amorphous Ga0.55La0.32B0.13O1.5 by ML-r²SCAN+rVV10 (remark: a learned potential made the glass) -> mass density (ρ) 5.30 g/cm^3